crystal; symmetry; theory; remark; highest phonon wavenumber at q = 0 (without LO–TO splitting) [cm⁻¹]
BeBr2; I4_1/acd; ML-r2SCAN+rVV10; without LO-TO splitting; 606
triclinic W2La2O9; -; ML-r²SCAN; without LO-TO splitting; 909
CdBe2Se3; Cc; ML-HSEsol; without LO-TO splitting; 538
SrCa2TePtO8; P63mc; ML-r²SCAN; without LO-TO splitting; 742
La2SeF4; R-3m; ML-r2SCAN0; without LO-TO splitting; 376
Ni2GeMoRe2O14; P-31c; ML-r2SCAN+U; without LO-TO splitting; 985
La2TiWO7Cl2; P42/m; ML-r²SCAN; without LO-TO splitting; 913
Ca3CeTh2P6; C2/m; ML-r2SCAN+rVV10; without LO-TO splitting; 301